Properties predicted by machine learning for real and hypothetical materials

With ML-r2SCAN meta-GGA, we obtain for RbLiCd3O4 in R-3 a formation energy with spin-orbit coupling of -1.34 eV/atom.
Calculations on SrY8Zn37Co2 in P4/mmm with ML-r2SCAN meta-GGA yield an elastic constant (C13) of 58 GPa.